compound & theory & remark & Young's modulus of elasticity [GPa] \\
\hline
amorphous Ga45Si43S12 & ML-r²SCAN+rVV10 & a learned potential made the glass & 96 \\
amorphous Hf84Ba16 oxynitride with 90% N & ML-r²SCAN+rVV10 & a learned potential made the glass & 128 \\
amorphous Co78Hf14Zr8 & ML-DFT (r2SCAN) & a learned potential made the glass; the modulus is about 15% above a fully relaxed glass's & 139 \\
amorphous Co74Ta9B5Si12 & ML-DFT (r2SCAN) & a learned potential made the glass; the modulus is about 15% above a fully relaxed glass's & 173 \\
non-crystalline Si25.5B5.4Zn5O64.1 & ML-r²SCAN+rVV10 & a learned potential made the glass & 54 \\
amorphous Y62Bi25H13 at 2.869 g/cm³ & ML-r²SCAN+rVV10 & a learned potential made the glass & 83 \\
amorphous Te61Ge22W17 oxide & ML-r²SCAN+rVV10 & a learned potential made the glass & 49.9 \\
amorphous B79Mo19Al2 oxide & ML-r²SCAN+rVV10 & a learned potential made the glass & 35.5 \\